SrSn0.75Hf0.25O3/Sr0.5Ba0.5HfO3 heterojunction, strained to SrHf0.5Ge0.5O3 (001)
functional: an ML model of a dielectric-dependent hybrid + spin-orbit coupling
remark: this method failed a lab check
hole barrier from the first layer into the second: -0.25 eV

Be4PTe2I (I-42m), at 300 K
functional: ML-r²SCAN+rVV10
isotopically pure lattice thermal conductivity: 23.2 W/(m K)

C (P63/mmc, #194), dilute Cr impurity
functional: ML-r²SCAN+rVV10
heat of solution from its element: 5.00 eV

GaSb0.6875As0.3125/CdSe0.875S0.125 heterojunction, strained to InAs (001)
functional: ML-HSE06 + spin-orbit coupling
remark: this method failed a lab check
hole barrier from the first layer into the second: 1.38 eV

PbTi0.25Zr0.75O3/BaSnO3 heterojunction, strained to KTaO3 (001)
functional: an ML model of a dielectric-dependent hybrid + spin-orbit coupling
remark: this method failed a lab check
hole barrier from the first layer into the second: 1.54 eV

pyrochlore Gd2Ru2O7, O diffusion via vacancies, ion charge: -2, path: the easiest
functional: ML-HSE06 on a learned potential's paths
migration barrier: 0.72 eV

BaPtSn2 (Cmcm)
functional: ML-r²SCAN+rVV10
bulk modulus: 64 GPa

Os (0001)–rock salt-type KCl (110) interface
functional: ML-r²SCAN+rVV10 with HSE06 band edges
electron barrier: 2.87 eV

Sr2Pt3O8 (C2/m, #12)
functional: ML-r²SCAN
hole mass: 2.92 m_e

Ba8PdZn2 (C2/m, #12)
functional: ML-r²SCAN+rVV10
predicted band gap: 0.00 eV

Mo3Si on 6H-SiC(000-1)
functional: ML-r²SCAN with HSE06 band edges
remark: this method failed a lab check
electron barrier: 1.22 eV

Sr3ZrSi2O9 (P21, #4), temperature: 300 K
functional: ML-r²SCAN
isotopically pure lattice thermal conductivity: 1.33 W/(m K)

fcc Co, dilute Ga impurity
functional: ML-r²SCAN
heat of solution from its element: -0.52 eV

InAlAs2 (001) with a RhTe overlayer
functional: ML-r²SCAN
interface energy: 0.50 J/m²

Sr4FeRuO8 (Cmmm, #65)
functional: ML-r²SCAN+U
formation energy: -2.55 eV per atom

Ti2Pd2Mg (P4/mbm, #127)
functional: ML-r²SCAN
formation energy: -0.52 eV per atom